formula & space group & case & theory & result \\
\hline
orthorhombic Ca4RhNbO8 (calcium rhodium niobium oxide) & Cmmm & at 300 K & ML-r²SCAN & isotopically pure lattice thermal conductivity 3.9 W m⁻¹ K⁻¹ \\
monoclinic CoSeO3·H2O & P2_1/c & at 300 K & ML-r2SCAN+U & isotopically pure lattice thermal conductivity 3.10 W m⁻¹ K⁻¹ \\
monoclinic Cs2NaLaF6 (cesium sodium lanthanum fluoride) & C2/m & temperature: 300 & ML-r2SCAN+rVV10 & isotopically pure average lattice thermal conductivity at 300 K (r2SCAN, BTE) 0.78 W m⁻¹ K⁻¹ \\
Na5Zr2F13 & C2/m & at 300 K & ML-r²SCAN & isotopically pure lattice thermal conductivity 1.29 W m⁻¹ K⁻¹ \\
monoclinic Na12Cs3Si5P13 & P2_1 & temperature: 300 & ML-r2SCAN+rVV10 & isotopically pure average lattice thermal conductivity at 300 K (r2SCAN, BTE) 0.64 W m⁻¹ K⁻¹ \\
orthorhombic SrUS4 (strontium uranium sulfide) & Pbcm & at 300 K & ML-r²SCAN & isotopically pure lattice thermal conductivity 1.66 W m⁻¹ K⁻¹ \\
monoclinic Ba3AsP & P2_1/c & - & ML-r²SCAN & isotopically pure average lattice thermal conductivity at 300 K (r2SCAN, BTE) 0.77 W m⁻¹ K⁻¹ \\
triclinic Zn3Ca12Si2SeO22 & P-1 & - & ML-r²SCAN & isotopically pure average lattice thermal conductivity at 300 K (r2SCAN, BTE) 1.95 W m⁻¹ K⁻¹ \\
TlSbO3 & R-3 & at 300 K & ML-r2SCAN+rVV10 & isotopically pure lattice thermal conductivity 4.0 W m⁻¹ K⁻¹ \\
monoclinic Sr3Ga2As4 (strontium gallium arsenide) & C2/c & - & ML-r2SCAN+rVV10 & isotopically pure average lattice thermal conductivity at 300 K (r2SCAN, BTE) 1.78 W m⁻¹ K⁻¹ \\
tetragonal InZnMgAgTe4 & I-4 & temperature: 300 & ML-r²SCAN & isotopically pure average lattice thermal conductivity at 300 K (r2SCAN, BTE) 3.16 W m⁻¹ K⁻¹ \\
RuGe4P4 & P1 & temperature: 300 & ML-r²SCAN & isotopically pure average lattice thermal conductivity at 300 K (r2SCAN, BTE) 32.0 W m⁻¹ K⁻¹ \\